ML-HSE gives BiAs (bismuth arsenide) (P2/m) a predicted VBM–CBM gap of 0.0 eV.
an ML model of the study of adsorption in HSE06 (starting from r²SCAN's structures) predicts that the (110) facet of SnO2 (tin dioxide) (P42/mnm) has an energy of adsorption of OH from the Heyd–Scuseria–Ernzerhof (HSE06) functional of 1.5 eV.
ML-r²SCAN gives Li10Th2Mg9Sn3P16(131) (Cccm) a surface formation energy of 0.8 J m⁻².
ML-r²SCAN and r²SCAN+rVV10 predicts that RuTeSe (P213) has a static dielectric constant ε0 of 22.
ML-r²SCAN gives the (001) surface of ErRuGe (Pnma) a work function Φ of 2.9 eV.
ML-r²SCAN gives Ba2Zn17Te21PdPt2 (P-1) a shear elastic modulus of 20 GPa.
ML-r²SCAN predicts that Sc2Ge (Pnma) (remark: without LO-TO splitting) has an ω_max(Γ) of 265 1/cm.
ML-r²SCAN gives the neutral zinc vacancy (V(Zn)) in Zn2MoO5 (P212121) (Zn-rich limit) an E_form of 5.6 eV.
ML-r²SCAN+rVV10 gives the (11-20) surface of YLaO3 (P63cm) a surface formation energy of 1.0 J m⁻².
ML-r²SCAN predicts that CeAl13Ru10 (P21/c) has a ΔEf of -0.7 eV per atom.
ML-r²SCAN gives nickel germanide in contact with gallium nitride (10-10) an interface energy of 1.7 J m⁻².
ML-r²SCAN+rVV10 gives BaIn2Se4 (I-42m) an electron effective mass m* of 0.24 m_e.
ML-r²SCAN+rVV10 gives Cs3Ta2InS12 (Pmmm) an electron effective mass m* of 2.5 m_e.
ML-r²SCAN+rVV10 predicts that Fm-3m TaN(100) on P42/mcm AgTaF6(001) (remark: this method failed a lab check) has a W_sep of 1.3 J m⁻².
an ML model of a dielectric-dependent hybrid + SOC predicts that the silver antimonate/strontium stannate interface on LaGa0.25Sc0.75O3(001) (remark: this method failed a lab check) has an Ev(first layer) - Ev(second layer) of 1.3 eV.
ML-r²SCAN+rVV10 gives Rh2CaAg(0001) (R-3m) a surface formation energy of 1.4 J m⁻².
ML-r²SCAN+rVV10 gives Fddd Sc2Se3(001) on Fm-3m CaF2(111) (remark: this method failed a lab check) a W_sep of 0.7 J m⁻².
ML-r²SCAN gives Hf8Sn40Ir12O5 (P4mm) a ħω_p of 2.0 eV.
ML-r²SCAN predicts that LiHg2AlS4 (I-4) has a hole eff. mass of 1.2 m_e.
ML-r²SCAN predicts that a neutral Tl vacancy in Tl3PbBi (C2/m) (Tl-rich) has an E_form of 0.5 eV.
ML-r²SCAN on a learned potential's paths gives interstitial lithium (Li(i)) diffusion in LiNbO3 (lithium niobate) (R3c) (ion charge: 1, path: the easiest) a diffusion energy barrier of 0.8 eV.
ML-HSE06 + SOC gives the In0.1875Al0.3125Ga0.5Sb/ZnxMg1−xTe (x = 0.875) interface on GaSb(110) (remark: this method failed a lab check) an Ev(first layer) - Ev(second layer) of 0.8 eV.
ML-HSE predicts that the (112) surface of Ba3TiO5 (I4/mcm) (from the bulk band edges) has an ionization energy of 2.9 eV.
ML-r²SCAN+rVV10 gives BaAg2SiS4 (I-42m) (remark: without LO-TO splitting) an ω_max(Γ) of 511 1/cm.